formula & space group & system & theory & remark & result \\
\hline
BaB$_{2}$Se$_{6}$ & Cmce, #64 & hydrogen interstitial defect (H$_{\mathrm{i}}$), Δμ at the growth limit of lowest defect ΔH$_{f}$ & ML-r2SCAN with HSE06 band edges & further charges may be stable & E$_{form}$ (E$_{F}$ at midgap) 1.14 eV \\
NiAl (110)/β-gallia-structured Ga$_{2}$O$_{3}$ (100) stack & - & - & ML-r2SCAN+rVV10 & this method failed a lab check & ideal work of separation 0.86 J m⁻² \\
Y2Zr10Zn2Ag3Te3 & Pmmm & - & ML-r²SCAN & - & bulk modulus B 96 GPa \\
Ag3Ge5As6 & I-43m & Ge vacancy, in the growth that favours it most & ML-r2SCAN with HSE06 band edges & further charges may be stable & E$_{form}$ (E$_{F}$ at midgap) 1.28 eV \\
LaRhAl3 & P21/m & - & ML-r²SCAN & - & bulk modulus B 90 GPa \\
MgCdHf$_{2}$O$_{6}$ & R$\bar{3}$, #148 & (01$\bar{1}$2) face & ML-r²SCAN & - & IP 6.21 eV \\
Al$_{0.1875}$Ga$_{0.8125}$As–In$_{0.1875}$Ga$_{0.8125}$As$_{0.75}$P$_{0.25}$ heterointerface (substrate: GaAs(001)) & - & - & ML-HSE06 + spin-orbit coupling & this method failed a lab check & ΔE$_{v}$ (Al$_{0.1875}$Ga$_{0.8125}$As relative to In$_{0.1875}$Ga$_{0.8125}$As$_{0.75}$P$_{0.25}$) -0.05 eV \\
amorphous SiO$_{2}$-WO$_{3}$-La$_{2}$O$_{3}$ (31.7 mol% WO$_{3}$ and 5.8 mol% La$_{2}$O$_{3}$, balance SiO$_{2}$) & - & - & ML-r2SCAN with HSE06's shift & a learned potential made the glass; this method failed a lab check & predicted Tauc gap 4.53 eV \\
Pd2Cd2S3Se & P63/m & - & ML-r²SCAN & - & formation enthalpy -0.49 eV/atom \\
LiFeCo$_{5}$Si$_{2}$O$_{14}$ & Pmn2$_{1}$, #31 & - & ML-HSE06 & - & predicted electronic band gap 2.14 eV \\
amorphous Sb68Ti32 oxide & - & - & an ML model of a learned potential & - & dens. 4.40 g cm⁻³ \\
Am2O2(CO3) & Cmcm & - & ML-r²SCAN & - & conduction-band effective mass 8.7 m_0 \\
NiAl (110)/SnO2-terminated BaSnO$_{3}$ (001) stack & - & - & ML-r2SCAN+rVV10 & this method failed a lab check & ideal work of separation 1.95 J m⁻² \\
ZnO (10$\bar{1}$0) with a ScPt overlayer & - & - & ML-r²SCAN & - & interface energy E$_{int}$ -2.80 J m⁻² \\
LiBePS$_{4}$ & I$\bar{4}$, #82 & - & ML-r²SCAN & - & hole eff. mass 1.25 m_0 \\
Si$_{0.1875}$Ge$_{0.8125}$–In$_{0.8125}$Al$_{0.1875}$As$_{0.3125}$P$_{0.6875}$ heterointerface (substrate: Ge(001)) & - & - & ML-HSE06 + spin-orbit coupling & this method failed a lab check & ΔE$_{c}$ (In$_{0.8125}$Al$_{0.1875}$As$_{0.3125}$P$_{0.6875}$ relative to Si$_{0.1875}$Ge$_{0.8125}$) -0.03 eV \\